# Output of a DFT surrogate for real and hypothetical materials (not simulated directly)

Within ML-r2SCAN, Y2PtO2 [C2/m] is found to have an average volume per atom of 16.9 Å³ per atom.

Within ML-r2SCAN+U+rVV10, SnTiRbF6 [No. 5] is found to have an average volume per atom of 18.3 Å³ per atom.

Within ML-r2SCAN+rVV10, Sr2Si5N8 [No. 160] is found to have an average volume per atom of 12.1 Å³ per atom.

Fe7Ni3As16Pd3 [No. 166] was studied in ML-r2SCAN, where its average volume per atom equals 15.7 Å³ per atom.

Ca6RuY3 [No. 59] was studied in ML-r2SCAN+rVV10, where its average volume per atom equals 36.0 Å³ per atom.

Within ML-r2SCANh, Ni3Mg2O6 [No. 12] is found to have an average volume per atom of 9.41 Å³ per atom.

Within ML-r2SCAN+rVV10, Se10H2N4O8Pb3 [No. 147] is found to have an average volume per atom of 18.3 Å³ per atom.

Al11W4 [No. 2] was studied in ML-r2SCAN, where its average volume per atom equals 15.5 Å³ per atom.

Within ML-r2SCAN, Cr2CN2S [No. 187] is found to have an average volume per atom of 12.3 Å³ per atom.

Within ML-r2SCAN, OsCrZr2 [No. 123] is found to have an average volume per atom of 17.8 Å³ per atom.

Within ML-HSE06, VRhSc2Zn2O9 [No. 12] is found to have an average volume per atom of 11.2 Å³ per atom.

Within ML-PBEsol, Cd4Cu8Sn4Ge5W2 [No. 191] is found to have an average volume per atom of 17.8 Å³ per atom.

Hf4MgSr3O12 [No. 6] was studied in ML-r2SCAN+rVV10, where its average volume per atom equals 13.0 Å³ per atom.

Within ML-r2SCAN, MnRh8Ga2 [C2/m] is found to have an average volume per atom of 13.8 Å³ per atom.

Cr4ZnZr6K4F39 [No. 15] was studied in ML-r2SCAN+U, where its average volume per atom equals 15.2 Å³ per atom.

Si3Ag2Zn [P4/mmm] was studied in ML-r2SCAN, where its average volume per atom equals 16.9 Å³ per atom.

Bi3Sn2Ti12C7 [No. 8] was studied in ML-r2SCAN, where its average volume per atom equals 15.2 Å³ per atom.

Within ML-r2SCAN, Y15Ga4N20 [No. 4] is found to have an average volume per atom of 14.0 Å³ per atom.

CsIF2 [No. 166] was studied in ML-r2SCAN, where its average volume per atom equals 30.9 Å³ per atom.

Within ML-r2SCAN, Al6Si12Ni10Ag3Pd [No. 139] is found to have an average volume per atom of 13.3 Å³ per atom.

Au2AgY3 [No. 123] was studied in ML-r2SCAN, where its average volume per atom equals 23.3 Å³ per atom.

Within ML-r2SCAN, Ru12TlSb6 [No. 162] is found to have an average volume per atom of 18.2 Å³ per atom.

InAcSe3 [No. 166] was studied in ML-optB86b-vdW, where its average volume per atom equals 29.8 Å³ per atom.

Rh2Sb3 [No. 194] was studied in ML-r2SCAN, where its average volume per atom equals 21.2 Å³ per atom.